Within ML-r2SCAN meta-GGA, Ca5MgCu4Ir2Pt (space group P2/m) is found to have a universal anisotropy index A^U of 0.69.
MgZr2PdN (space group I4/mmm) was studied in ML-r2SCAN meta-GGA, where its universal anisotropy index A^U equals 0.38.
Within ML-r2SCAN meta-GGA, Sm2Be2GeO7 (space group P-421m) is found to have a universal anisotropy index A^U of 0.068.
Within ML-r2SCAN meta-GGA, Y7UB2Se4S2 (space group P2/m) is found to have a universal anisotropy index A^U of 0.51.
Within ML-r2SCAN meta-GGA, ScRhIr (space group P-62m) is found to have a universal anisotropy index A^U of 0.29.
Ba3Ir2Ga (space group P21/c) was studied in ML-r2SCAN meta-GGA, where its universal anisotropy index A^U equals 1.09.
La2BiSn (space group R-3m) was studied in ML-r2SCAN+rVV10, where its universal anisotropy index A^U equals 3.5.
Within ML-r2SCAN+rVV10, NaScSe2 (space group R-3m) is found to have a universal anisotropy index A^U of 0.41.
Within ML-r2SCAN+rVV10, Lu(OH)2Cl (space group P21/m) is found to have a universal anisotropy index A^U of 1.14.
Ca3Cr3N5 (space group P-1) was studied in ML-r2SCAN meta-GGA, where its universal anisotropy index A^U equals 1.75.
Within ML-r2SCAN meta-GGA, Sr2IrPt (space group P21/m) is found to have a universal anisotropy index A^U of 0.75.
Ni6AlAs (space group P-6m2) was studied in ML-r2SCAN meta-GGA, where its universal anisotropy index A^U equals 0.217.
LaNi2ZnAl (space group P4/nmm) was studied in ML-r2SCAN meta-GGA, where its universal anisotropy index A^U equals 2.84.
Within ML-r2SCAN+rVV10, ordered Sn0.75Ge0.25Se (space group Pm) is found to have a universal anisotropy index A^U of 1.54.
Within ML-r2SCAN meta-GGA, Cs3Rh2H9 (space group P63/mmc) is found to have a universal anisotropy index A^U of 0.79.
Within ML-r2SCAN+rVV10, Mg3ReSe5 (space group P4/ncc) is found to have a universal anisotropy index A^U of 0.47.
Within ML-r2SCAN meta-GGA, Sr4Li3Nb3H12Au (space group P21) is found to have a universal anisotropy index A^U of 0.230.
Within ML-r2SCAN meta-GGA, Ca4SrGa3N6 (space group Im-3m) is found to have a universal anisotropy index A^U of 0.093.
Within ML-r2SCAN meta-GGA, HoMnSi (space group Pnma) is found to have a universal anisotropy index A^U of 0.49.
ZrTeSe (space group P3m1) was studied in ML-r2SCAN+rVV10, where its universal anisotropy index A^U equals 2.86.
Ca4Sc2Sb3Au3 (space group C2/m) was studied in ML-r2SCAN meta-GGA, where its universal anisotropy index A^U equals 0.53.
SbFe6Pd6 (space group P6/mmm) was studied in ML-r2SCAN meta-GGA, where its universal anisotropy index A^U equals 0.99.
Within ML-r2SCAN meta-GGA, Hf2TaGaB8 (space group P6/mmm) is found to have a universal anisotropy index A^U of 1.17.
KCaAl2F11 (space group P21212) was studied in ML-r2SCAN meta-GGA, where its universal anisotropy index A^U equals 1.87.